# Properties predicted by machine learning (not calculations)

Compound, Symmetry, Functional, Absorption cross section per unit volume of a small sphere in water from 700 to 1350 nm [μm²/μm³]
Mg4PdSb, C2/c, ML-r²SCAN, 4.7